## a-Al0.9Zn0.1O1.45 deposited on Si
ML-r2SCAN with hybrid band edges results
remark: a learned potential made the glass; this method failed a lab check
ΔE_c (barrier for electrons): 1.27 eV

## LaLuO3/LaScO3 on SrTiO3(001)
an ML model of a dielectric-dependent hybrid + SOC results
remark: this method failed a lab check
electron barrier from the first layer into the second layer: -0.77 eV

## AgZnGaTe3 (Cm), magnesium at the gallium position (MgGa), under the most favorable growth conditions for the defect
ML-r2SCAN+rVV10 with HSE06 band edges results
remark: further charges may be stable
defect formation energy E^f for a mid-gap Fermi level: 0.02 eV

## Na17InHg2GeTe12 (P-1)
ML-r2SCAN+rVV10 results
E_f: -0.92 eV/atom

## junction between BaSnO3 and PbTiO3, pseudomorphic on BaTiO3(001)
an ML model of a dielectric-dependent hybrid + SOC results
remark: this method failed a lab check
hole barrier from the first layer into the second layer: -1.71 eV

## NiSn2O6 (Cmmm)
ML-HSE06 results
predicted electronic band gap: 1.55 eV

## GaCrV4O12 (P-1)
ML-HSE06 results
predicted electronic band gap: 2.19 eV

## SnTa on amorphous HfSiO4
ML-r2SCAN results
remark: a learned potential made the glass; this method failed a lab check
effective metal work function: 4.68 eV

## Gd2ZnRuO6 (P21/c)
ML-HSE06 results
optical permittivity ε_opt: 5.11

## Ga3NbTe2S2 (Cmm2)
ML-r2SCAN results
isotropic average of the lattice thermal conductivity tensor at 300 K without isotopic disorder (phonon Boltzmann equation, r2SCAN meta-GGA): 6.7 W m⁻¹ K⁻¹

## B-type pentoxide-type Nb2O5(111)/Ag(111) interface
ML-r2SCAN+rVV10 with HSE06 band edges results
E_c − E_F at the interface: 0.53 eV

## Ru2Si on InGaAs2(001)
ML-r2SCAN results
γ_int: 1.12 J m⁻²